Estimated by a model fitted to DFT

Sr2NBr(0001) (R-3m)/Sr2TiO4(001) (I4/mmm) by surrogate r2SCAN+rVV10 -> work of separation 0.29 J/m2